Machine-learning estimates, not calculations

{"compound": "α-Al2O3", "space_group": "R-3c", "system": "Mo on Al's site next to Si on Al's site", "method": "surrogate DFT-HSE06", "remark": "shallow levels aren't counted", "triple acceptor level (2−/3−) above Ev [eV]": 7.79}
{"compound": "zirconia", "space_group": "P4₂/nmc, tetragonal", "system": "interstitial Ba (Baᵢ) diffusion, tetragonal, charge state +2", "method": "ML-estimated DFT-r2SCAN", "migration barrier [eV]": 1.93}
{"compound": "monoclinic hafnium oxide", "space_group": "P2₁/c, monoclinic", "system": "Be–Sn complex (Be_Hf–Sn_Hf)", "method": "estimated DFT-HSE06", "remark": "shallow levels aren't counted", "double donor level (2+/1+) above Ev [eV]": 0.24}
{"compound": "gallium nitride", "system": "Cl–F complex (Cl_N–Fᵢ)", "method": "ML-estimated DFT-HSE06", "E_bind (p-type limit, EF = Ev, energy cost of separating the pair) [eV]": -0.07}
{"compound": "4H-SiC", "space_group": "P63mc", "system": "Al on C's site next to Mn on C's site", "method": "surrogate DFT-HSE06", "remark": "shallow levels aren't counted", "double acceptor level (1−/2−) above Ev [eV]": 2.73}
{"compound": "carbon", "space_group": "Fd-3m, cubic", "system": "H–N complex (Hᵢ–Nᵢ)", "method": "surrogate DFT-HSE06", "E_bind (neutral defects, energy cost of separating the pair) [eV]": 3.65}
{"compound": "silicon", "system": "Ag–Pd complex (Ag_Si–Pd_Si)", "method": "surrogate DFT-HSE06", "E_bind ((Ag_Si–Pd_Si)• from Ag_Si× + Pd_Si•, energy cost of separating the pair) [eV]": 1.55}
{"compound": "ordered Hf₀.₅Zr₀.₅O₂", "space_group": "Pc, monoclinic", "system": "C–W complex (C_O–W_Zr), ordered alloy phase", "method": "ML-estimated DFT-HSE06", "E_bind ((C_O–W_Zr)′′ from C_O′′ + W_Zr×, energy cost of separating the pair) [eV]": 0.63}
{"compound": "BN", "space_group": "F-43m", "system": "S on N's site next to interstitial F", "method": "ML-predicted DFT-HSE06", "remark": "shallow levels aren't counted", "donor level (1+/0) above Ev [eV]": 0.54}